Source of all values: a machine-learned model estimating the named method's output, not calculations or measurements. Some random noise has been added.

Evaluating the segregation energy for Al occupying one Si site at the plane of contact between TiGa3 and Si(001) (remark: an idealized interface) with ML-estimated r2SCAN gives about -1.38 eV.
Here the segregation energy (minimum dopant energy over interface sites minus its energy within the semiconductor) for a single Mn interstitial placed at the ZrRh3-on-Si(001) interface (remark: an idealized interface) is given by ML-estimated r2SCAN as -2.1 eV.
In the case of substitutional Se on the Si site at the buried interface of Sr (fcc)-covered Si(111) (remark: an idealized interface), the segregation energy from ML-estimated r2SCAN is -2.9 eV.
Property: segregation energy (minimum dopant energy over interface sites minus its energy within the semiconductor); system: the S interstitial at the interface of IrSi (MnP type) on SiGe(110) (remark: an idealized interface); ML-estimated r2SCAN value: about -2.7 eV.
As for B at an interstitial site located at the SiGe(110)/Ti boundary (remark: an idealized interface), the interfacial dopant segregation energy with ML-estimated r2SCAN comes out at -2.76 eV.
The entry for an extra Cr atom between lattice sites sitting between the Ir film and the Si(110) surface (remark: an idealized interface) records the ML-estimated r2SCAN interfacial dopant segregation energy as about -2.1 eV.
In ML-estimated r2SCAN, the interface segregation energy associated with Bi occupying one Si site in the interfacial region of ZrMo2/Si(001) (remark: an idealized interface) is about -1.78 eV.
For an extra Co atom between lattice sites in the interfacial region of amorphous SiO1.22N0.52/SiGe(001) (remark: an idealized interface; a learned potential made the glass), the best-site segregation energy (interface minus semiconductor interior) expected from ML-estimated r2SCAN is -0.26 eV.
